Machine-learning estimates for materials that may not exist:

Mg9Mn3P6N2O24 [P21/c], at 300 K by ML-r2SCAN+rVV10 -> lattice thermal conductivity κL for 100 nm grains 4.03 W m⁻¹ K⁻¹
YSbSe₃ [Pnma], T/K = 300 by ML-r2SCAN+rVV10 -> lattice thermal conductivity κL for 100 nm grains 1.13 W m⁻¹ K⁻¹
CsBeAcP₂O₈ [P1̄], T/K = 300 by ML-DFT-r2SCAN -> lattice thermal conductivity κL for 100 nm grains 1.19 W m⁻¹ K⁻¹
Rb₄Au₃YS₈ [R3̄m], T/K = 300 by ML-r2SCAN+rVV10 -> lattice thermal conductivity κL for 100 nm grains 1.23 W m⁻¹ K⁻¹
La3AgTiS7 [P63], at 300 K by ML-DFT-r2SCAN -> lattice thermal conductivity κL for 100 nm grains 1.09 W m⁻¹ K⁻¹
SrMg₂V₂O₈ [P2₁/c], T/K = 300 by ML-DFT-r2SCAN -> lattice thermal conductivity κL for 100 nm grains 1.55 W m⁻¹ K⁻¹
ordered Zn₀.₅Cd₀.₅Se [Pc], T/K = 300 by ML-r2SCAN+rVV10 -> lattice thermal conductivity κL for 100 nm grains 2.32 W m⁻¹ K⁻¹
Cd₆NpO₈ [I4mm], T/K = 300 by ML-r2SCAN+U -> lattice thermal conductivity κL for 100 nm grains 2.34 W m⁻¹ K⁻¹
AgCo4GaS8 [P21/c], at 300 K by ML-DFT-r2SCAN -> lattice thermal conductivity κL for 100 nm grains 4.5 W m⁻¹ K⁻¹
ordered AlSb₀.₂₅As₀.₇₅ [P4̄3m], T/K = 300 by ML-r2SCAN+rVV10 -> lattice thermal conductivity κL for 100 nm grains 16.8 W m⁻¹ K⁻¹
MgVO2 [Fd-3m], at 300 K by ML-r2SCAN+U -> lattice thermal conductivity κL for 100 nm grains 16.0 W m⁻¹ K⁻¹
Sr₂MgZrO₅ [Cmc2₁], T/K = 300 by ML-r2SCAN+rVV10 -> lattice thermal conductivity κL for 100 nm grains 2.89 W m⁻¹ K⁻¹
Na2FeGeS4 [I-4], at 300 K by ML-DFT-r2SCAN -> lattice thermal conductivity κL for 100 nm grains 1.28 W m⁻¹ K⁻¹
WO(P₂O₇) [C2/c], T/K = 300 by ML-r2SCAN+U -> lattice thermal conductivity κL for 100 nm grains 3.00 W m⁻¹ K⁻¹
Ag₃(CO₃)₂ [P1̄], T/K = 300 by ML-r2SCAN+rVV10 -> lattice thermal conductivity κL for 100 nm grains 1.09 W m⁻¹ K⁻¹
Mg₄MnO₅ [I4/m], T/K = 300 by ML-r2SCAN+U -> lattice thermal conductivity κL for 100 nm grains 11.3 W m⁻¹ K⁻¹
YAc₂O₄Cl [P4/mmm], T/K = 300 by ML-DFT-r2SCAN -> lattice thermal conductivity κL for 100 nm grains 3.05 W m⁻¹ K⁻¹
MnPtO₄ [C2/m], T/K = 300 by ML-r2SCAN+rVV10 -> lattice thermal conductivity κL for 100 nm grains 40.4 W m⁻¹ K⁻¹
Rb₇Th₄Tl₂Pt₃S₁₄ [P1], T/K = 300 by ML-r2SCAN+rVV10 -> lattice thermal conductivity κL for 100 nm grains 0.55 W m⁻¹ K⁻¹
LiTlCdO₃ [P2₁/m], T/K = 300 by ML-DFT-r2SCAN -> lattice thermal conductivity κL for 100 nm grains 2.36 W m⁻¹ K⁻¹
HoTaSe3S [Cm], at 300 K by ML-r2SCAN+rVV10 -> lattice thermal conductivity κL for 100 nm grains 2.40 W m⁻¹ K⁻¹
RaCe2O4 [P42/mcm], at 300 K by ML-r2SCAN+U -> lattice thermal conductivity κL for 100 nm grains 2.06 W m⁻¹ K⁻¹
AlTaO₄ (aluminum tantalate) [I4₁md], T/K = 300 by ML-DFT-r2SCAN -> lattice thermal conductivity κL for 100 nm grains 6.6 W m⁻¹ K⁻¹
Sc₆PdBr₁₀ [P1̄], T/K = 300 by ML-r2SCAN+rVV10 -> lattice thermal conductivity κL for 100 nm grains 0.86 W m⁻¹ K⁻¹